Machine-learning estimates, not calculations

At the ML-r²SCAN+rVV10 level, Mg(0001)/polar orthorhombic hafnia-structured ZrO2(110) (remark: this method failed a lab check: a work of adhesion's change between two substrates) shows a work of interfacial separation per unit area of 1.12 J m-2.

According to ML-r²SCAN+rVV10, Fm-3m Pd(100) on P-43n Ag3PO4(100) (remark: this method failed a lab check: work of separation) has an interface separation energy of 1.91 J m-2.

According to ML-r²SCAN+rVV10, fluorite-type RaF2(111) covered by CsCl-type PrCd(110) (remark: this method failed a lab check: work of separation) has an interface separation energy of 0.75 J m-2.

At the ML-r²SCAN+rVV10 level, P42/mnm IrO2(110) on P-3m1 PtSe2(0001) shows an interface separation energy of 0.82 J m-2.

At the ML-r²SCAN+rVV10 level, Al(001)/Mo2C(111) (remark: this method has passed no lab check, and failed one on pairs that react) shows a work of interfacial separation per unit area of 3.46 J m-2.

According to ML-r²SCAN+rVV10, tetragonal ZnGeAs2(100) covered by rhombohedral TlBiS2(01-12) has an interface separation energy of 0.71 J m-2.

According to ML-r²SCAN+rVV10, P-43m Cu3NbSe4(100) on P4/nmm LaSF(001) has an interface separation energy of 0.87 J m-2.

At the ML-r²SCAN+rVV10 level, orthorhombic Cr3C2(101) covered by tetragonal MoSi2(101) shows an interface separation energy of 3.98 J m-2.

According to ML-r²SCAN+rVV10, body-centered tetragonal In(110) covered by fcc Pt(100) has an interface separation energy of 3.83 J m-2.

According to ML-r²SCAN+rVV10, cubic Lu2Ti2O7(110) covered by cubic KZnF3(110) has an interface separation energy of 1.02 J m-2.

According to ML-r²SCAN+rVV10, hexagonal Ni3N(10-11) covered by hexagonal TiB2(10-11) has an interface separation energy of 4.95 J m-2.

According to ML-r²SCAN+rVV10, palmierite-type Sr3V2O8(01-12) covered by α-SrTa2O6(001) has an interface separation energy of 1.06 J m-2.

According to ML-r²SCAN+rVV10, cubic GaAs(100) covered by tetragonal ZnSiAs2(110) has an interface separation energy of 1.2 J m-2.

At the ML-r²SCAN+rVV10 level, tetragonal Mo5Ge3(110) covered by orthorhombic Cu2GeTe3(121) shows an interface separation energy of 2.62 J m-2.

At the ML-r²SCAN+rVV10 level, TiSi2-type RuAl2(101) covered by hexagonal YCu5(10-10) (remark: this method failed a lab check: work of separation) shows an interface separation energy of 2.89 J m-2.

At the ML-r²SCAN+rVV10 level, Ga(010)/IrO2(110) (remark: this method has passed no lab check, and failed one on pairs that react) shows a work of interfacial separation per unit area of 2.61 J m-2.

At the ML-r²SCAN+rVV10 level, chalcopyrite CuAlTe2(103) covered by rhombohedral NiS(02-21) (remark: this method failed a lab check: work of separation) shows an interface separation energy of 1.07 J m-2.

At the ML-r²SCAN+rVV10 level, rhombohedral AlF3(0001) covered by tetragonal Ca3BN3(110) shows an interface separation energy of 1.29 J m-2.

At the ML-r²SCAN+rVV10 level, rhombohedral RbHoO2(0001) covered by SnSe(111) (Cmcm) shows an interface separation energy of 0.29 J m-2.

At the ML-r²SCAN+rVV10 level, Pu2C3-type Y2C3(100) covered by hexagonal WN(10-10) shows an interface separation energy of 2.23 J m-2.

At the ML-r²SCAN+rVV10 level, cubic CdTe(110) covered by rhombohedral Ni3C(10-14) (remark: this method failed a lab check: work of separation) shows an interface separation energy of 2.23 J m-2.

At the ML-r²SCAN+rVV10 level, rhombohedral MoB2(01-12) covered by tetragonal Ta2Se(001) shows an interface separation energy of 1.17 J m-2.

According to ML-r²SCAN+rVV10, tetragonal Ca3BN3(110) covered by cubic Fe(110) (remark: this method failed a lab check: work of separation) has an interface separation energy of 1.88 J m-2.

At the ML-r²SCAN+rVV10 level, Im-3m Ta(110) on Fd-3m ScNi2(100) shows an interface separation energy of 4.27 J m-2.